ML estimates for materials that may not exist

## HgInAsS in R3m, rhombohedral
ML-r²SCAN+rVV10 results
elastic constant (C12): 45 GPa

## Si2Zn3 in P4/m, tetragonal
ML-DFT-r2SCAN results
elastic constant (C12): 52 GPa

## VPd2Au4 in C2/m, monoclinic
ML-DFT-r2SCAN results
elastic constant (C12): 144 GPa

## MnMo8 in I4/mmm
ML-DFT-r2SCAN results
elastic constant (C12): 141 GPa

## Sr4DyYIn2S10 in P2/m, monoclinic
ML-DFT-r2SCAN results
elastic constant (C12): 33 GPa

## CaRhMgN in P4/nmm, tetragonal
ML-DFT-r2SCAN results
elastic constant (C12): 64 GPa

## Rh2Ga9 in I4/m, tetragonal
ML-DFT-r2SCAN results
elastic constant (C12): 69 GPa

## Nd4SiTeSb2 in P2/m
ML-r²SCAN+rVV10 results
elastic constant (C12): 32 GPa

## Y6IrO5 in C2/m, monoclinic
ML-DFT-r2SCAN results
elastic constant (C12): 90 GPa

## ScW4Pd5 in P4/mmm, tetragonal
ML-DFT-r2SCAN results
elastic constant (C12): 84 GPa

## ScO2 in P2_1/c, monoclinic
ML-DFT-r2SCAN results
elastic constant (C12): 144 GPa

## C12H26N6O8 in P-1, triclinic
ML-r²SCAN+rVV10 results
elastic constant (C12): 14 GPa